Output of a DFT surrogate for real and hypothetical materials:

Crystal	Space group	System	Method	Work function [eV]
La₈Ti₁₆C₂N₁₇	Fmm2	(100) surface plane	ML-r²SCAN	2.60
Hf₄CN	Imma	(010) surface plane	ML-r²SCAN	3.38
Th4GeBi3	P2/c	(010) surface	ML-r²SCAN+rVV10	3.61
Ti₃Dy₂	I4/mmm	(105) surface plane	ML-r²SCAN+rVV10	3.67
HfTa₃C₆	P2₁/m	(20-1) surface plane	ML-r²SCAN	4.25
Sc₂Sr₂O	P-3m1	(11-22) surface plane	ML-r²SCAN+rVV10	2.82
ScV₂N₃	P4/nmm	(111) surface plane	ML-r²SCAN	3.03
PdVTe₂	Pmna	(010) surface plane	ML-r²SCAN	4.86
CaIrZnIn	C2/m	(401) surface	ML-r²SCAN	3.49
SrPdIn	Pnma	(101) surface plane	ML-r²SCAN+rVV10	2.68
Y₄CTe₂	C2/m	(401) surface plane	ML-r²SCAN	3.11
IrTaO₅	Pmma	(010) surface plane	ML-r²SCAN	6.76
Fe₁₇Ni₁₂	I-43m	(100) surface plane	ML-r²SCAN	4.41
Fe₃Te	Pmmn	(001) surface plane	ML-r²SCAN	4.30
Mn3Al	P4/mmm	(311) surface	ML-r²SCAN	4.21
LaRu₂Al₂	I4/mmm	(103) surface plane	ML-r²SCAN	3.85
Sn₂Zn₄HfGe₃	P-4m2	(112) surface plane	ML-r²SCAN	4.38
Pd₄Pt₂Bi	C2/m	(20-1) surface plane	ML-r²SCAN	4.68
CoCrGe	Pnma	(101) surface plane	ML-r²SCAN	4.29
ScTlIn₂	P4/mmm	(201) surface plane	ML-r²SCAN+rVV10	4.02
MgMnAl2	Fm-3m	(111) surface	ML-r²SCAN	3.74
HfSi	Pnma	(110) surface plane	ML-PBEsol	3.89
Mg₄ScZnIn₂Ag₈	Pc	(010) surface plane	ML-r²SCAN	4.15
NiRu₄P₃	P6₃mc	(11-20) surface plane	ML-PBEsol	4.89
CuHo2ErTe2	P2/m	(001) surface	ML-r²SCAN+rVV10	3.72
MgScB4	P6/mmm	(0001) surface	ML-r²SCAN	3.44
VNi2	Immm	(011) surface	ML-r²SCAN	4.87
ZrPd₄Ge	F-43m	(110) surface plane	ML-r²SCAN	4.37
AlSi4As2Ir3	P3m1	(0001) surface	ML-r²SCAN+rVV10	5.03
MoAgGeN	P4/nmm	(100) surface	ML-r²SCAN	4.32
Nb₆MoCr	I4/mmm	(104) surface plane	ML-r²SCAN	3.97
CdGaAu	Pmmm	(001) surface plane	ML-r²SCAN+D4	4.09